Estimates, from a fitted model

compound | ML-estimated Debye temperature [kelvin]
NbPrBi2O7 [Cmcm] 330
AlRu3 390
Lu2Te2O7 290
Pd8NaSeS2 220
Pb0.8P0.2Se0.9Te0.1 160
Hf0.59Ta0.41 160
AgSe2 190
CrTbGe 290
K7Ga3As6 200
Li0.288Na0.012TaS2 250
YRe2Si0.6P0.4C 340
Nb3Fe 380
CCeRu 270
Ag2TiSi2 [I4/mmm] 360
CrZr0.08Ti0.92NbO6 630
Pb1.7Bi0.3Pd 150